Machine-learning estimates, not calculations

compound; method; remark; work of separation [J/m²]
cubic CoSi2(111) on top of orthorhombic ScGe(010); ML-predicted r2SCAN+rVV10; -; 2.23
hexagonal GaN(10-10) on top of rhombohedral Al2O3(11-23); ML-predicted r2SCAN+rVV10; -; 1.88
P63/mmc Tm(10-11) on P6/mmm YGa2(0001); ML-predicted r2SCAN+rVV10; -; 2.82
rhombohedral Ca2AsI(10-14) on top of monoclinic ZrS3(001); ML-predicted r2SCAN+rVV10; -; 0.41
fcc Cu(110) on top of cubic GeTe(110); ML-predicted r2SCAN+rVV10; this method failed a lab check: work of separation; 1.81
hexagonal Hf2S(10-12) on top of tetragonal Hf3Si2(100); ML-predicted r2SCAN+rVV10; -; 3.37
P63/mmc AuSn(10-10) on I-42m Ag2ZnSnS4(001); ML-predicted r2SCAN+rVV10; this method failed a lab check: work of separation; 0.87
monoclinic LaTaO4(001) on top of hexagonal K3Bi(0001); ML-predicted r2SCAN+rVV10; -; 0.8
Pnma IrGe(101) on Fm-3m Cu(100); ML-predicted r2SCAN+rVV10; -; 3.01
hexagonal Cd(0001) on top of cubic BeSe(110); ML-predicted r2SCAN+rVV10; this method failed a lab check: work of separation; 0.4
P42/mnm IrO2(101) on Pbam Y4C5(110); ML-predicted r2SCAN+rVV10; -; 3.25
hexagonal VB2(10-12) on top of CsCl-type TmTl(100); ML-predicted r2SCAN+rVV10; -; 3.59